| formula | space group | theory | remark | result |
|---|---|---|---|---|
| CdThV2O8 | I-4m2, No. 119 | ML-r2SCAN meta-GGA | - | static dielectric constant 15.2 |
| 1L-Bi2Te3/tungsten (111) interface | - | ML-r²SCAN+rVV10 | - | unrelaxed work of separation 3.15 J/m² |
| a-YSiBOx (Y:Si:B = 86:10:4) | - | ML-r²SCAN+rVV10 | a learned potential made the glass | density 4.87 g/cm³ |
| Zn0.1875Mg0.8125S/Hg0.125Zn0.875Se interface on Zn0.875Cd0.125Se(001) | - | ML-HSE06 with spin–orbit coupling | this method failed a lab check | electron barrier from the first layer into the second -0.82 eV |